Surrogate-model predictions

Task: estimate the estimated hybrid DFT (HSE06) result for Cu on Si's site next to interstitial O in α-quartz SiO2 (space group P3221).
Answer: binding energy Eb (Cu_Si′′ + O_i′ ⇌ (Cu_Si-O_i)′′′, energy released on pairing) -0.28 eV

Task: estimate the ML-predicted hybrid DFT (HSE06) result for Te on O's site next to a vacancy of Sc in cubic Sc2O3 (space group Ia-3).
Answer: binding energy Eb (Te_O^× + V_Sc′′′ ⇌ (Te_O-V_Sc)′′′, energy released on pairing) 1.89 eV

Q: What does ML-predicted hybrid DFT (HSE06) give for the B-F pair (B_La–F_O) in A-type lanthanum oxide?
A: The binding energy Eb (B_La′′ + F_O′ ⇌ (B_La-F_O)′′′, energy released on pairing) is 0.92 eV.

Q: What does ML-DFT (r2SCAN) give for Hf migration by the vacancy mechanism in Rh (space group Fm-3m) (fcc, on Rh's site, paired with a vacancy of Rh)?
A: The migration barrier is 1.92 eV.

Task: estimate the surrogate hybrid DFT (HSE06) result for the Be-Mg pair (Be_In–Mg_In) in bixbyite indium oxide (space group Ia-3, No. 206).
Answer: binding energy Eb (neutral pair from neutral constituents, energy released on pairing) 0.93 eV

Task: estimate the ML-estimated DFT (r2SCAN) result for Ta_i diffusion in monoclinic alumina (space group C2/m, No. 12) (θ-phase, q=0).
Answer: migration barrier 0.58 eV

Task: estimate the estimated DFT (r2SCAN) result for S_i diffusion in cubic silicon carbide (space group F-43m, No. 216) (3C, q=+1).
Answer: migration barrier 1.84 eV

Task: estimate the ML-hybrid DFT (HSE06) result for Cl on O's site next to Hf on Ge's site in α-quartz GeO2 (space group P3121).
Answer: binding energy Eb (Cl_O^• + Hf_Ge^• ⇌ (Cl_O-Hf_Ge)^••, energy released on pairing) 0.04 eV

Task: estimate the surrogate hybrid DFT (HSE06) result for In_i diffusion in orthorhombic hafnium oxide (space group Pca21, No. 29) (polar orthorhombic, q=+3).
Answer: migration barrier 2.21 eV

Q: What does ML-DFT (r2SCAN) give for Br_i diffusion in tetragonal tin monoxide (space group P4/nmm, No. 129) (tetragonal, q=+3)?
A: The migration barrier is 1.05 eV.

Q: What does ML-hybrid DFT (HSE06) give for the Ga-Sb pair (Ga_Hf–Sb_Zr) in monoclinic HZO (space group Pc, No. 7) (an ordered alloy) (remark: shallow levels aren't counted)?
A: The charge-state transition level (+/2+) referenced to the VBM is 0.45 eV.

Q: What does surrogate DFT (r2SCAN) give for V_Ti-mediated Cl_Ti diffusion in orthorhombic titanium disilicide (space group Fddd, No. 70) (C54)?
A: The migration barrier is 3.78 eV.